These calculated values have been blurred a little, so none is exact

approximate DFT-HSE06 run on wurtzite AlN (P63mc), Be on Al's site next to Mg on Al's site finished: trap level E_t − E_v (-1/-2) = 1.99 eV